Estimates, from a fitted model

For each compound: ML-estimated bulk modulus [gigapascals]; ML-estimated total thermal conductivity [W/(m K)]
Lu2Ni17 = 168 43.4
MnHg6Te5Se2 = 41.8 0.53
Al1.09Cd1.91O4 = 151 4.82
CeLuSi = 58 3.50
antimony monoiodide (SbI) [P4_2/ncm] = 16.5 0.97
Fe1.9Mg0.1GeO4 = 159 3.94
PbS2 = 56 1.46
GaSiTe3 [R-3] = 33.5 1.06
Ti3Sn0.61Ge0.39C2 = 170 30.7
HfBa2 = 15.8 3.83
Mo2W = 284 137
BeZnO2 [R-3m] = 170 11.6
KSb3Cl16 = 9.2 0.84
Al0.0539In0.4851Nb3Te4 = 73 1.47
CrBr3F18 = 12.7 1.04
scandium(III) bromide (ScBr3) = 15.5 1.70